Compound & Space group & System & Functional & Remark & Result \\
\hline
ZrPd$_3$ in contact with O-terminated diamond(110) & - & - & ML-r2SCAN with HSE06 band edges & this method failed a lab check & Φ$_{Bn}$ 3.47 eV \\
LiBiTe$_2$S$_4$ & Fmm2, No. 42 & - & ML-HSE & - & predicted band gap 0.65 eV \\
intermetallic Sc$_4$PdPt$_5$ & C2/m, No. 12 & - & ML-r²SCAN & - & plasma frequency 3.66 eV \\
Ge/Hg$_{0.0625}$Zn$_{0.9375}$Se heterostructure grown on AlAs(001) & - & - & ML-HSE06+SOC & this method failed a lab check & conduction-band edge of the second layer above that of the first layer -0.02 eV \\
Ti(0001)/Ta$_2$C(01−12) & - & - & ML-r2SCAN+rVV10 & this method failed a lab check & separation work 4.46 J/m^2 \\
intermetallic Sr$_2$Sn & Pnma, No. 62 & point defect Li$_{\mathrm{Sr}}$, at the chemical potential limit most favorable to the defect & ML-r2SCAN with HSE06 band edges & further charges may be stable & midgap formation energy 0.39 eV \\
strontium palladium germanide SrPd$_3$Ge$_2$ & Imma, No. 74 & - & ML-r²SCAN & - & E$_{form}$ -0.69 eV per atom \\
yttrium tantalum oxide Y$_6$TaO$_{10}$ & Pm, No. 6 & - & ML-HSE & - & static dielectric constant ε$_0$ 18.9 \\
scandium tin oxide Sc$_6$Sn$_4$O$_{17}$ & P2/c, No. 13 & (001) facet, from the bulk band edges & ML-HSE & - & VBM depth below vacuum 7.40 eV \\
francium lead fluoride FrPbF$_3$ & Pm-3m, No. 221 & - & ML-r²SCAN & - & hole effective mass 0.33 m_e \\
InAlTeO$_6$ & Pnn2, No. 34 & at T = 300 K & ML-r2SCAN+rVV10 & - & isotopically pure κ$_{ph}$ 13.1 W/(m·K) \\
film of crystalline Hf$_3$MoN$_4$ on HfO$_2$ & - & - & ML-r²SCAN & a learned potential made the glass; this method failed a lab check & metal gate effective work function 3.70 eV \\
non-crystalline B$_{0.76}$Te$_{0.14}$Si$_{0.1}$O$_{1.62}$ & - & - & ML-r2SCAN with HSE06's shift & a learned potential made the glass; this method failed a lab check & predicted Tauc band gap 4.80 eV \\
scandium iron lead oxide ScFePb$_4$O$_8$ & Pbam, No. 55 & - & ML-r2SCANh & without LO-TO splitting & highest Γ-point phonon frequency 644 cm⁻¹ \\
film of crystalline Mo$_3$VC$_4$ on HfO$_2$, with 2 O/nm² at the interface & - & - & ML-r²SCAN & a learned potential made the glass & unrelaxed work of separation 2.78 J/m^2 \\
Ta$_2$Nb$_4$As$_3$W$_6$ & P4/mbm, No. 127 & - & ML-r²SCAN & - & E$_{form}$ -0.24 eV per atom \\